Surrogate-model predictions

## wurtzite BeO (P63mc), complex of arsenic replacing an oxygen atom and an extra, interstitial cobalt atom
estimated HSE06 results
binding energy (positive if they attract) (As_O(+2) + Co_i(+3) → As_O–Co_i(+5)): -1.79 eV

## zinc-blende GaAs, P on Ga's site next to S on As's site
estimated HSE06 results
binding energy of the neutral pair: 0.84 eV

## zinc-blende GaP, Cu on Ga's site next to Mg on Ga's site
ML-predicted HSE06 results
pair binding energy for a Fermi level at mid-gap: -0.54 eV

## β-Si3N4, Al on the Si site next to substitutional Re on the Si sublattice
estimated HSE06 results
binding energy with pair and constituents neutral: 2.92 eV

## α-Al2O3, Te on O's site next to Y on Al's site
ML-HSE06 results
binding energy (positive if they attract) (Fermi level at mid-gap): 0.37 eV

## wurtzite AlN, one Mn atom in place of a host Al atom with one Cr atom in an interstitial position as its nearest neighbour
ML-HSE06 results
binding energy (positive if they attract) (Mn_Al(-1) + Cr_i(-1) → Mn_Al–Cr_i(-2)): 0.7 eV

## HfZrO4 (Pc), nearest-neighbor pair of yttrium substituting for zirconium and scandium at a hafnium site, an ordered alloy
ML-HSE06 results
energy released by the reaction Sc_Hf(-1) + Y_Zr(-1) → Sc_Hf–Y_Zr(-2): -0.14 eV

## hexagonal La2O3 (P-3m1), Ni_i interstitial beside an extra, interstitial H atom
ML-estimated HSE06 results
binding energy (positive if they attract) (H_i(-1) + Ni_i(-1) → H_i–Ni_i(-2)): 0.15 eV

## β-Ga2O3, In on the Ga sublattice paired with the Te_O substitutional defect at nearest-neighbour distance
estimated HSE06 results
stabilization energy of the pair in In_Ga(0) + Te_O(+2) → In_Ga–Te_O(+2): 0.03 eV

## 4H-SiC, Ag on Si's site next to interstitial H
estimated HSE06 results
complex binding energy, Ag_Si(-1) + H_i(-1) → Ag_Si–H_i(-2): 2.08 eV

## C (Fd-3m), Co_i defect and the H_i defect on neighbouring sites
surrogate HSE06 results
pair binding energy (Co_i(+1) + H_i(0) → Co_i–H_i(+1)): 0.78 eV

## BN (F-43m), one Cu atom in an interstitial position directly beside one O atom in an interstitial position
surrogate HSE06 results
binding energy in the neutral charge state: 2.17 eV

## wurtzite GaN, C on N's site next to F on N's site
estimated HSE06 results
complex binding energy with E_F at the conduction band's bottom: 0.42 eV

## rhombohedral perovskite LaAlO3, Be_La substitution next to a missing Al atom
surrogate HSE06 results
pair binding energy for a Fermi level at mid-gap: -0.08 eV

## low quartz (SiO2), Al on Si's site next to As on O's site
estimated HSE06 results
binding energy of the -2 complex: -1.19 eV

## zinc-blende ZnS (F-43m), In substituting for Zn and the Ti_Zn substitutional defect side by side
ML-HSE06 results
binding energy associated with In_Zn(+1) + Ti_Zn(0) → In_Zn–Ti_Zn(+1): 0.17 eV